MnNiH7RuF5 (space group Aem2) | ML-r2SCAN+U | modulus of elasticity in tension: 79 GPa
tetragonal B4CaAu5 (space group #123) | ML-r2SCAN | spectral reflectance R(λ) at 650 nm: 55.7 %